Predictions of a model fitted to DFT for real and hypothetical materials (not calculations):

Formula  Space group  Theory  Predicted band gap E_g [eV]
AlCsTe2  I4/mcm  ML-HSE06 hybrid DFT  2.6
AgCoH6K2  P-3m1  ML-HSE06 hybrid DFT  3.6
PdRb2Rh2S4  Fmmm  ML-HSE06 hybrid DFT  1.5
LiMn(AsO4)(OH)  P-1  ML-HSE06 hybrid DFT  3.2
Ta2Nb2CrCdSe12  P-3m1  ML-HSE06 hybrid DFT  0.0
Bi2O4Zn  P42/mbc  ML-HSE06 hybrid DFT  3.6
GeO7Zr3  Ibam  ML-HSE06 hybrid DFT  3.4
HgOOs2  R-3m  ML-HSE06 hybrid DFT  0.0
barium selenite  P21/m  ML-GW (G0W0@r2SCAN)  6.4
F4K2RbTl  P2/m  ML-HSE06 hybrid DFT  5.2
Ag3Ba12O44Ti9Y6  P-4m2  ML-HSE06 hybrid DFT  1.3
AlCd3CuS5  P1  ML-HSE06 hybrid DFT  2.1
SSi2Zn  I-42d  ML-HSE06 hybrid DFT  1.6
ordered W0.75Mo0.25BSe2.75S0.25  C2/m  ML-DD-r2SCANH with spin-orbit coupling  1.6
AsAu2NaSe4  R3m  ML-HSE06 hybrid DFT  1.4
Se4TaW  Pm-3m  ML-HSE06 hybrid DFT  0.0
Au3Ga2In4Pd2Rh5  P4/mmm  ML-HSE06 hybrid DFT  0.0
Cr2H6In3NaO14  R-3m  ML-HSE06 hybrid DFT  4.1
C4H2CsN3O4  P21/c  ML-DD-r2SCANH with spin-orbit coupling  6.7
B3Ca2P2Se7  C2221  ML-HSE06 hybrid DFT  2.2
CoGa2O6Rh  P21/m  ML-HSE06 hybrid DFT  2.3
B2Cr3W  Fmm2  ML-HSE06 hybrid DFT  0.0
C9H12N8  P-1  ML-HSE06 hybrid DFT  4.2
Cd8Sc3SnTe12  P1  ML-HSEsol  0.8